All values below are estimates from a machine-learned model of what the named method would give, not calculations or measurements. Some random noise has been added.

Density functional theory with ML-predicted r2SCAN puts the segregation energy per dopant atom for a single Al interstitial at the buried interface of Rh2Ge-covered Si(001) (remark: an idealized interface) at -3.8 eV.
The ML-predicted r2SCAN number for the solute segregation energy (energy with the dopant at its preferred interface site less that with it in the semiconductor) of an extra Cu atom between lattice sites at the interface between Zr2Si (relaxed from COD 2310931) and Si(111) (remark: an idealized interface) is about -1.5 eV.
Here the segregation energy (minimum dopant energy over interface sites minus its energy within the semiconductor) for interstitial B at the boundary between Si(001) and a film of amorphous Ho2Si2O7 (remark: an idealized interface; a learned potential made the glass) is given by ML-predicted r2SCAN as -5.15 eV.
Q: What is the ML-predicted r2SCAN dopant segregation energy (best interface site relative to the semiconductor interior, negative if the interface is preferred) for the Fe interstitial where Er (hcp) meets Si(001) (remark: an idealized interface)? A: -1.81 eV.
Entry for a single Se atom replacing Si at the interface that Si(001) forms with Pd2As (relaxed from COD 9012381) (remark: an idealized interface): ML-predicted r2SCAN best-site segregation energy (interface minus semiconductor interior) = -1.5 eV.
For a substitutional Bi atom sitting between the NiGe (MnP type) film and the Si(001) surface (remark: an idealized interface), the segregation energy (negative when the best interface site is more stable than a site inside the semiconductor) expected from ML-predicted r2SCAN is about -1.3 eV.
For substitutional C at the SiGe3(001) face beneath a layer of amorphous Y0.9Hf0.1O1.55 (remark: an idealized interface; a learned potential made the glass), we find the ML-predicted r2SCAN segregation energy (final minus initial energy as the dopant leaves the semiconductor interior for the best interface site) to be about -1.1 eV.
According to ML-predicted r2SCAN, the best-site segregation energy (interface minus semiconductor interior) for one Cl atom in an interstitial position placed at the amorphous Ga0.9Al0.1O1.5-on-Si(001) interface (remark: an idealized interface; a learned potential made the glass) equals about -4.6 eV.
The ML-predicted r2SCAN prediction for the interface segregation energy of substitutional P at the SiGe(110) face beneath a layer of Al (remark: an idealized interface) is -0.8 eV.
